## Ru2OsAl (space group No. 225), (110) surface plane
ML-r²SCAN results
work function: 4.91 eV

## MgCa2AsP (space group No. 36), (110) surface plane
ML-r2SCAN+rVV10 results
surface energy: 0.97 J/m2

## Fe2CaB2 (space group No. 70), (111) surface plane
ML-r²SCAN results
work function: 2.84 eV

## melt-quenched amorphous Al-Si-Ta-O (cation ratio Al:Si:Ta = 65:22:13)
ML-r2SCAN+rVV10 results
remark: a learned potential made the glass
density: 3.80 g/cm³

## GaSb/In0.1875Al0.8125As0.1875Sb0.8125 heterojunction (substrate: Si0.75Ge0.25(001))
ML-HSE06+SOC results
remark: this method failed a lab check
hole barrier from the first layer into the second: 0.48 eV

## Rh16CoGaCr3 (space group No. 12)
ML-r²SCAN results
plasma frequency: 3.81 eV

## Ca3Si2Al4 (space group C2/m), (20-1) surface
ML-r²SCAN results
work function: 3.10 eV

## TlRbP2S4 (space group No. 5)
ML-HSE06 results
estimated band gap: 2.85 eV